Crystal; Space group; Case; Functional; Remark; Result
K2NaV5O14; P21/c; at 300 K; ML-r²SCAN; -; monoisotopic lattice thermal conductivity 1.0 W m⁻¹ K⁻¹
cubic LaY2AlIr2; Pm-3m; -; ML-r²SCAN; without LO-TO splitting; ω_max(Γ) 236 cm⁻¹
orthorhombic SrLi4Se3; Cmcm; -; ML-r2SCAN+rVV10; -; shear elastic modulus 25 GPa
orthorhombic Ac5Sn4 (1 0 0) surface; Cmce; -; ML-r²SCAN; -; vacuum work function 4.0 eV
NaTa0.5Sb0.5O3/NaNbO3 on NdGaO3(001); -; -; an ML model of a dielectric-dependent hybrid+SOC; this method failed a lab check; Ev(NaTa0.5Sb0.5O3) - Ev(NaNbO3) -0.6 eV
Mg5Sc6V5N2; Cmc21; (021) surface; ML-r²SCAN; -; vacuum work function 3.4 eV
amorphous Mg54Si39Al7 oxide; -; -; ML-HSE06; a learned potential made the glass; estimated E_gap (incl. tail states) 5.3 eV
rhombohedral NaHf2(NbO4)3; R-3c; neutral Nb vacancy defect (Vac_Nb), Nb-rich limit; ML-r²SCAN; -; formation energy E_f 14.4 eV